These calculated values have been blurred a little, so none is exact.

If approximate DFT (r2SCAN) is used for the O_N-Li_Al complex in aluminium nitride, the resulting complex binding energy for Li_Al[0] + O_N[+] ⇌ (Li_Al–O_N)[+] (positive if bound) is 1.08 eV.
The approximate r2SCAN+rVV10 value of the work of separation for the PtIn2(111)/Ga2Te5(100) interface (remark: this method failed a lab check: work of separation) is about 0.79 J m-2.
Approximate hybrid DFT (HSE06) predicts the complex binding energy for neutral pair from neutral constituents (positive if bound) for the C_O-C_O complex in baddeleyite-type hafnium dioxide (remark: a level of C_O–C_O may be missing) to be 5.08 eV.
Modelling the Na_i-Zr_Si complex in alpha-quartz silicon(IV) oxide (P3_221) (remark: the host may rearrange around Zr_Si–Na_i(-1)) with approximate hybrid DFT (HSE06), one finds that the metastable transition level ε(0/-) measured from the VBM is 5.9 eV.
For the O_C-As_Si complex in 4H-carborundum, we find the approximate hybrid DFT (HSE06) complex binding energy for As_Si[+] + O_C[0] ⇌ (As_Si–O_C)[+] (positive if bound) to be about 2.6 eV.
The value we adopt for the approximate hybrid DFT (HSE06) E_m (3D) of oxygen interstitial migration in zinc-blende boron nitride (F-43m, q=0) is about 3.1 eV.
Approximate r2SCAN+rVV10 with HSE06 band edges | AgMg(110) on KCl(001) (rock salt structure) | n-type barrier height | about 2.46 eV
The average segregation energy per defect for the (21-30) ruthenium grain boundary containing an interstitial sulfur impurity in cavity 1, according to approximate DFT (r2SCAN), is about -2.66 eV.
